At the ML-r2SCAN+rVV10 with HSE06 band edges level, a vacancy on the Br sublattice (V_Br) in hafnium(II) bromide [P21/m] (remark: further charges may be stable) shows a transition level above valence band (+1/0) of 0.26 eV.

At the ML-r2SCAN with HSE06 band edges level, Y on Ba's site in BaF2 [Fm-3m] (remark: further charges may be stable) shows a transition level above valence band (0/-1) of 8.43 eV.

At the ML-r2SCAN+rVV10 with HSE06 band edges level, Ir (100)/antimonene monolayer (remark: this method failed a lab check) shows an electron barrier of 1.00 eV.

According to ML-r2SCAN with HSE06's shift, amorphous B-Si-Al-O (cation ratio B:Si:Al = 37:34:29) (remark: a learned potential made the glass; this method failed a lab check) has an estimated Tauc gap of 7.07 eV.

At the ML-r2SCAN+rVV10 level, Cs2Ca3Sn3Au2I18 [Cm] shows a hole mass of 0.96 m_e.

At the ML-r²SCAN level, TaNb2W3Mo6 [P4mm] shows a bulk modulus of 264 GPa.

At the ML-HSE06 level, amorphous Sc-doped SiO2 (23 cation % Sc) (remark: a learned potential made the glass) shows an estimated gap with tail states of 5.72 eV.

At the ML-r2SCAN+rVV10 level, CaI2·6H2O [P321] shows a formation energy of -1.21 eV/atom.

According to ML-r²SCAN, Cu4Sn6Br6As5 [R-3m] has a shear modulus of 13.6 GPa.

At the ML-r2SCAN+rVV10 level, amorphous Nb/Ti-doped P2O5 (9 cation % Nb and 3 cation % Ti) (remark: a learned potential made the glass) shows a density of 2.83 g/cm³.

According to an ML model of the study of a defect (r2SCAN+rVV10, against HSE06's band edges), Si replacing Al (Si_Al) in ordered In0.25Al0.75Sb [P-43m] (remark: further charges may be stable) has a defect's formation energy in mid-gap, under the growth that favours it of 0.85 eV.

According to ML-r2SCAN with HSE06 band edges, P replacing Si (P_Si) in carborundum [R3m] (in the growth limit that most favours this defect) (remark: further charges may be stable) has a formation energy with Fermi level in mid gap of -0.07 eV.

At the ML-r²SCAN level, tantalum dissolved at low concentration in face-centered cubic gold shows a heat of solution from its element of 0.41 eV.

According to ML-r²SCAN, PtBa/a-HfO2 (remark: a learned potential made the glass) has a unrelaxed work of separation of 1.94 J/m².

At the ML-r2SCAN+rVV10 level, amorphous Ta/Zr-doped Al2O3 (12 cation % Ta and 6 cation % Zr) (remark: a learned potential made the glass) shows a formation energy of -3.22 eV/atom.

At the ML model of a learned potential level, amorphous La-Te-O (cation ratio La:Te = 66:34) shows a density of 5.54 g/cm³.

At the ML-r²SCAN level, a (100)-oriented surface of Y2Sc3Si4 [P21/c] shows a surface energy of 1.23 J/m2.

According to ML-r2SCAN+rVV10, Ga (010) on Ti-terminated Ti5Si3 (0001) (remark: this method failed a lab check) has a work of separation of 2.73 J/m².

At the ML-r2SCAN and r2SCAN+rVV10 level, DyAlBr6 [P-1] shows an electronic permittivity of 3.24.

At the ML-r2SCAN with HSE06 band edges level, In vacancy in In2O(AsO4) [P-1] (remark: further charges may be stable) shows a transition level above valence band (0/-1) of 1.45 eV.

At the ML-r²SCAN level, Ca6NiPd [Amm2] shows an estimated band gap of 0.00 eV.

At the ML-r2SCAN+rVV10 with HSE06 band edges level, a film of hexagonal WS2 (0001) on cubic Si (111) shows a valence offset (film less substrate) of -0.09 eV.

According to ML-r2SCAN with hybrid band edges, the a-Dy0.7Hf0.3O1.65–AlGaAs2 interface (remark: a learned potential made the glass; this method failed a lab check; 4f levels left out) has an electron barrier of 1.22 eV.

According to ML-r2SCAN+rVV10, the tetragonal MnF2 (110)/cubic ZrO2 (110) interface (remark: this method failed a lab check) has a work of separation of 1.30 J/m².

At the ML-HSE06 level, ordered Cs1.5K0.5SnPdF8 [Cc] shows an electronic permittivity of 2.21.

At the ML-r²SCAN level, Ta3Ni on amorphous HfSiO4 (remark: a learned potential made the glass) shows a unrelaxed work of separation of 2.08 J/m².

According to ML-r2SCAN+rVV10, Y2GeTe4 [C2/m] has a mean electron effective mass of 0.35 m_e.

According to ML-r²SCAN, a solid solution of titanium in molybdenum at a temperature of 700 K has a free energy of segregation to grain boundaries of -0.10 eV.

At the ML-r2SCAN+U level, Ba2FeF6 [Cmce] (at 300 K) shows an isotopically pure lattice thermal conductivity of 1.31 W/(m K).

At the ML-r2SCAN+rVV10 with HSE06 band edges level, monolayer WSe2 on Rh(111) (remark: this method failed a lab check) shows an electron barrier of 0.98 eV.

According to ML-r2SCAN with HSE06 band edges, interstitial Cd (Cd_i) in CdBe2Te3 [Fdd2] (remark: further charges may be stable) has a transition level above valence band (+1/0) of 1.45 eV.

According to ML-r2SCAN+rVV10, K3Y3Nb6Ag6Br18Cl16 [P2/c] has a hole mass of 4.4 m_e.